Machine-learning estimates for materials that may not exist:

When O solute in Pd at 400 K is calculated with ML-r²SCAN, the Gibbs free energy of grain boundary segregation is -0.62 eV.